Estimated by a model fitted to DFT

Q: What does estimated r²SCAN+rVV10 give for ZnSnP₂(110) [I4̄2d] on a PbF₂(110) [Fm3̄m] substrate?
A: The work of interfacial separation is 0.89 J/m^2.

Q: What does estimated r²SCAN+rVV10 give for NiSi(011) [Pnma] on a TiS₃(001) [P2₁/m] substrate (remark: this method failed a lab check: work of separation)?
A: The work of interfacial separation is 0.97 J/m^2.

Task: estimate the estimated r²SCAN+rVV10 result for CrB(010) [Cmcm] on a WP₂(010) [Cmc2₁] substrate.
Answer: work of interfacial separation 3.07 J/m^2

Task: estimate the estimated r²SCAN+rVV10 result for LiZn(100) [Fd3̄m] on a V₈N(100) [P4₂/mnm] substrate.
Answer: work of interfacial separation 2.7 J/m^2

Q: What does estimated r²SCAN+rVV10 give for NiB(010) [Cmcm] on an AlSb(111)A [F4̄3m] substrate (remark: this method failed a lab check: work of separation)?
A: The work of interfacial separation is 1.44 J/m^2.

Q: What does estimated r²SCAN+rVV10 give for Pd₂B(110) [Pnnm] on a Nb₃Ge(111) [Pm3̄n] substrate?
A: The work of interfacial separation is 3.52 J/m^2.

Q: What does estimated r²SCAN+rVV10 give for Sc(0001) in contact with SrO-terminated SrTiO₃(001) (cubic perovskite structure) (remark: this method failed a lab check: a work of adhesion's change between two substrates)?
A: The work of separation (WoS) is 1.67 J/m^2.

Task: estimate the estimated r²SCAN+rVV10 result for Tc(0001) [P6₃/mmc] on a ZnS(0001)A [P6₃mc] substrate (remark: this method failed a lab check: work of separation).
Answer: work of interfacial separation 1.94 J/m^2

Task: estimate the estimated r²SCAN+rVV10 result for HfTe₂(0001) [P3̄m1] on a KH(110) [Fm3̄m] substrate (remark: this method failed a lab check: work of separation).
Answer: work of interfacial separation 0.3 J/m^2

Task: estimate the estimated r²SCAN+rVV10 result for CuZn(110) in contact with B-terminated TaB₂(0001) (aluminium diboride structure) (remark: this method has passed no lab check, and failed one on pairs that react).
Answer: work of separation (WoS) 2.56 J/m^2

Task: estimate the estimated r²SCAN+rVV10 result for Mo₅Si₃(110) [I4/mcm] on a V₃Ge(100) [Pm3̄n] substrate.
Answer: work of interfacial separation 4.32 J/m^2

Task: estimate the estimated r²SCAN+rVV10 result for ScPt(110) [Pm3̄m] on a Pb(100) [Fm3̄m] substrate.
Answer: work of interfacial separation 1.53 J/m^2

Q: What does estimated r²SCAN+rVV10 give for HfGe₂(001) [Cmcm] on a MoO₂(101̄) [P2₁/c] substrate?
A: The work of interfacial separation is 1.46 J/m^2.

Task: estimate the estimated r²SCAN+rVV10 result for CuRhO₂(101̄1) [R3̄m] on an InP(100) [F4̄3m] substrate.
Answer: work of interfacial separation 2.18 J/m^2

Q: What does estimated r²SCAN+rVV10 give for Bi₂MgO₆(100) [P4₂/mnm] on an Ag₂O(100) [Pn3̄m] substrate?
A: The work of interfacial separation is 1.66 J/m^2.

Q: What does estimated r²SCAN+rVV10 give for YSi(111) [Cmcm] on a Pr₂O₃(0001) [P3̄m1] substrate (remark: this method failed a lab check: work of separation)?
A: The work of interfacial separation is 1.28 J/m^2.

Q: What does estimated r²SCAN+rVV10 give for RuAl(100) [Pm3̄m] on a PaAs₂(001) [P4/nmm] substrate?
A: The work of interfacial separation is 4.28 J/m^2.

Q: What does estimated r²SCAN+rVV10 give for Ni₃Se₂(101̄1) [R32] on a Si(110) [Fd3̄m] substrate (remark: this method failed a lab check: work of separation)?
A: The work of interfacial separation is 1.54 J/m^2.

Task: estimate the estimated r²SCAN+rVV10 result for ZrS₂(0001) [P3̄m1] on a CaUO₄(011̄2) [R3̄m] substrate.
Answer: work of interfacial separation 0.35 J/m^2

Q: What does estimated r²SCAN+rVV10 give for I-4 ZnIn2Se4(001) on I41/a BaMoO4(001)?
A: The work of interfacial separation is 0.63 J/m^2.

Task: estimate the estimated r²SCAN+rVV10 result for P63/mcm Ti5Si3(10-11) on I4/mmm WSi2(101).
Answer: work of interfacial separation 3.67 J/m^2

Q: What does estimated r²SCAN+rVV10 give for MnIr(112) [P4/mmm] on a CaZn₂P₂(0001) [P3̄m1] substrate (remark: this method failed a lab check: work of separation)?
A: The work of interfacial separation is 2.47 J/m^2.

Q: What does estimated r²SCAN+rVV10 give for MoSe₂(0001) [P6₃/mmc] on a MgMoN₂(101̄2) [P6₃/mmc] substrate?
A: The work of interfacial separation is 0.35 J/m^2.

Task: estimate the estimated r²SCAN+rVV10 result for CuSbS₂(001) [Pnma] on a Li₃N(112̄0) [P6/mmm] substrate.
Answer: work of interfacial separation 1.47 J/m^2

Q: What does estimated r²SCAN+rVV10 give for YPd₃(111) [Pm3̄m] on a Pd₂Si(112̄1) [P6̄2m] substrate?
A: The work of interfacial separation is 3.19 J/m^2.

Q: What does estimated r²SCAN+rVV10 give for MgAg(100) [Pm3̄m] on a HfGe₂(010) [Cmcm] substrate?
A: The work of interfacial separation is 2.02 J/m^2.

Task: estimate the estimated r²SCAN+rVV10 result for Pm-3m TbZn(110) on P63mc PbI2(0001) (remark: this method failed a lab check: work of separation).
Answer: work of interfacial separation 1 J/m^2

Task: estimate the estimated r²SCAN+rVV10 result for NbC(100) [Fm3̄m] on a PtSn(101̄1) [P6₃/mmc] substrate.
Answer: work of interfacial separation 2.15 J/m^2

Q: What does estimated r²SCAN+rVV10 give for VRh₃(100) [Pm3̄m] on a SrTiO₃(110) [Pm3̄m] substrate (remark: this method failed a lab check: work of separation)?
A: The work of interfacial separation is 2.07 J/m^2.

Q: What does estimated r²SCAN+rVV10 give for Al(111) [Fm3̄m] on a Zr₃O(101̄1) [R3̄c] substrate?
A: The work of interfacial separation is 2.83 J/m^2.

Task: estimate the estimated r²SCAN+rVV10 result for AcH₂(111) [Fm3̄m] on a CaCrO₄(100) [I4₁/amd] substrate (remark: this method failed a lab check: work of separation).
Answer: work of interfacial separation 2.45 J/m^2

Task: estimate the estimated r²SCAN+rVV10 result for LaGaO₃(001) [Pnma] on a Sr₃V₂O₈(011̄2) [R3̄m] substrate.
Answer: work of interfacial separation 1.17 J/m^2